These calculated values have been blurred a little, so none is exact.

We report the approximate HSE06 hybrid DFT pair binding energy (neutral pair from neutral constituents, energy cost of separating the pair) for the (Zr$_{\mathrm{Al}}$–N$_{\mathrm{O}}$) defect complex in alpha-alumina (#167) as 4.03 eV.
Approximate HSE06 hybrid DFT | the (Si$_{\mathrm{C}}$–Si$_{\mathrm{C}}$) defect complex in 4H-silicon carbide | pair binding energy (neutral pair from neutral constituents, energy cost of separating the pair) | about 0.1 eV
Within approximate HSE06 hybrid DFT, the pair binding energy (neutral pair from neutral constituents, energy cost of separating the pair) for the (Vac$_{\mathrm{N}}$–Ga$_{\mathrm{Al}}$) defect complex in aluminum nitride (AlN) comes to about 0.6 eV.
Applied to the (Zn$_{\mathrm{Al}}$–Ga$_{\mathrm{Al}}$) defect complex in α-alumina (#167), approximate HSE06 hybrid DFT gives the pair binding energy (neutral pair from neutral constituents, energy cost of separating the pair) as -0.09 eV.
The pair binding energy (neutral pair from neutral constituents, energy cost of separating the pair) for the (H$_{\mathrm{i}}$–N$_{\mathrm{C}}$) defect complex in 4H-silicon carbide, according to approximate HSE06 hybrid DFT, is about 3.19 eV.
We consider the (W$_{\mathrm{Hf}}$–Sr$_{\mathrm{Hf}}$) defect complex in HZO (HfZrO$_4$) (#7, ordered alloy structure), for which the approximate HSE06 hybrid DFT pair binding energy (neutral pair from neutral constituents, energy cost of separating the pair) is 5.77 eV.
Here the pair binding energy (neutral pair from neutral constituents, energy cost of separating the pair) for the (B$_{\mathrm{Ga}}$–Al$_{\mathrm{Ga}}$) defect complex in gallium nitride (GaN) is given by approximate HSE06 hybrid DFT as 0.25 eV.
In the approximate HSE06 hybrid DFT description of the (Y$_{\mathrm{Ca}}$–O$_{\mathrm{F}}$) defect complex in fluorite calcium fluoride, the pair binding energy (neutral pair from neutral constituents, energy cost of separating the pair) is 5.87 eV.
If approximate HSE06 hybrid DFT is used for the (Ga$_{\mathrm{Si}}$–B$_{\mathrm{C}}$) defect complex in 4H-silicon carbide, the resulting pair binding energy (neutral pair from neutral constituents, energy cost of separating the pair) is 1.4 eV.
